ML-r2SCAN predicts that Zn8Ag6Pd5 (space group Immm) has a permittivity at 633 nm (ε1) of -14.0.

ML-r²SCAN+rVV10 shifted to the HSE06 gap gives Hf(SeO3)2 (space group P-3m1) an estimated onset above band gap of 0.180 eV.